Compound & Symmetry & Case & Theory & Remark & Result \\
\hline
NiMnSb (100)/MgF2 (100) interface & - & - & ML-r²SCAN+rVV10 & this method failed a lab check & work of separation 0.53 J/m² \\
Sn3OsO7 & Cmc21 & Sn and Os on each other's sites, charge: 0 & ML-DFT (r2SCAN) & - & energy to exchange two nearby atoms 1.43 eV \\